Neural-network predictions for known or invented materials:

crystal & symmetry & system & theory & remark & result \\
\hline
rhombohedral ZrTaC$_{2}$ & R$\bar{3}$m & - & ML-PBEsol + SOC & - & phonon-limited resistivity at 300 K 15.0 μΩ cm \\
tetragonal Ba$_{3}$SnS$_{5}$ & I4/mcm & - & ML-r2SCAN meta-GGA & - & electronic permittivity by r2SCAN 5.25 \\
monoclinic Na$_{2}$MnCr$_{2}$Se$_{6}$ & C2/m & selenium vacancy, under the most favorable growth conditions for the defect & ML-r2SCAN with HSE06 band edges & further charges may be stable & formation energy with Fermi level in mid gap 1.24 eV \\
amorphous (HfO$_{2}$)$_{0.773}$(Y$_{2}$O$_{3}$)$_{0.227}$ & - & - & ML-r2SCAN meta-GGA & a learned potential made the glass & static dielectric constant 19.3 \\
Fm-3m Au(100) on Pm-3m Sc3InN(100) & - & - & ML-r2SCAN+rVV10 & this method failed a lab check & work of separation 3.28 J/m² \\
tetragonal CuBe (001) surface & P4/nmm & - & ML-r2SCAN meta-GGA & - & surface energy 1.92 J/m2 \\
tetragonal Ag$_{2}$MgGeSe$_{4}$ & I$\bar{4}$ & silver on the magnesium site & ML-DD-RSH-CAM & further charges may be stable & transition level above valence band (0/-1) 0.64 eV \\
palladium ditelluride–monolayer hafnium diselenide interface & - & - & ML-r2SCAN+rVV10 with HSE06 band edges & this method failed a lab check & electron barrier 0.27 eV \\
Pm-3m LaZn(100) on R-3m NaInSe2(10-14) & - & - & ML-r2SCAN+rVV10 with HSE06 band edges & this method failed a lab check & electron barrier -0.18 eV \\
amorphous Si$_{0.47}$Mg$_{0.39}$Sr$_{0.14}$O$_{1.28}$N$_{0.127}$ & - & - & ML-HSE06 hybrid DFT & a learned potential made the glass & predicted gap with tail states 4.59 eV \\
amorphous (La$_{2}$O$_{3}$)$_{0.77}$(ZrO$_{2}$)$_{0.23}$ & - & - & ML-r2SCAN with HSE06's shift & a learned potential made the glass; this method failed a lab check & predicted Tauc gap 4.97 eV \\
tetragonal Mn$_{2}$Ni$_{9}$Zn & P4/mmm & - & ML-r2SCAN meta-GGA & - & shear modulus 93 GPa \\
monoclinic NaSbTeWO$_{6}$ & Cm & temp. 300 K & ML-r2SCAN meta-GGA & - & isotopically pure lattice thermal conductivity 1.42 W/(m K) \\
monoclinic H$_{11}$C$_{8}$I$_{6}$O$_{7}$F & Cc & - & ML-r2SCAN+rVV10 & - & mean electron mass 4.6 m_e \\
tetragonal B$_{2}$SO$_{6}$ & I4/m & - & ML-r2SCAN meta-GGA & - & electronic permittivity 2.59 \\
Cs3Li3Co2Br10 & P4212 & - & ML-HSE06 hybrid DFT & - & predicted band gap 4.01 eV \\